{"formula": "amorphous Cu41Si38Hf21 oxide", "xc": "ML-r²SCAN with HSE06's shift", "remark": "a learned potential made the glass; this method failed a lab check", "estimated Tauc gap [eV]": 4.4}
{"formula": "HgCd2ZnO4", "sg": "P1", "case": "substitutional nitrogen impurity at the oxygen site", "xc": "ML-r²SCAN with HSE06 band edges", "remark": "further charges may be stable", "transition level above valence band (0/-1) [eV]": 1.2}
{"formula": "Tl3Ca2USe6", "sg": "C2/m", "xc": "ML-r2SCAN", "mean lattice thermal conductivity with one isotope of each element at 300 K by the Boltzmann equation in r2SCAN [W/(m K)]": 0.9}
{"formula": "MgZn2Cu4Ge6Te11", "sg": "P2_1/m", "case": "T = 300 K", "xc": "ML-r²SCAN+rVV10", "isotopically pure lattice thermal conductivity [W/(m K)]": 1.3}
{"formula": "Re4FeC3", "sg": "P-6", "xc": "ML-r2SCAN", "formation energy [eV/atom]": 0.1}
{"formula": "interface of In0.3125Al0.6875As0.125Sb0.875 with In0.125Al0.875As0.1875Sb0.8125 (substrate: InAs(001))", "xc": "ML-HSE06 + spin-orbit coupling", "remark": "this method failed a lab check", "hole barrier from the first layer into the second [eV]": 0.2}
{"formula": "Ba2In3Sn", "sg": "Cm", "xc": "ML-r2SCAN", "formation energy [eV/atom]": -0.6}
{"formula": "glassy 37.9Sc2O3–34.5Bi2O3–27.6HfO2 (mol%)", "xc": "ML-r2SCAN", "remark": "a learned potential made the glass", "static dielectric constant": 23}
{"formula": "amorphous SiO2/HfO2 interface modified by an oxide layer of 50 at.% Dy and 50 at.% Ta on a cation basis", "xc": "ML-r2SCAN", "remark": "a learned potential made the glass; this method failed a lab check; the HfO2 is largely crystalline", "threshold shift [V]": -0.18}
{"formula": "Ge3Se7", "sg": "P-1", "case": "vacancy on the selenium sublattice", "xc": "ML-r²SCAN+rVV10 with HSE06 band edges", "remark": "further charges may be stable", "transition level above valence band (0/-1) [eV]": 1.7}
{"formula": "FeSn on AlGaN2(10-10)", "xc": "ML-r²SCAN with HSE06 band edges", "remark": "this method failed a lab check", "electron barrier [eV]": 1.8}
{"formula": "(111) Li2MgNiO4 surface", "sg": "P2/c", "xc": "ML-r2SCAN", "surface energy [J/m2]": 1.3}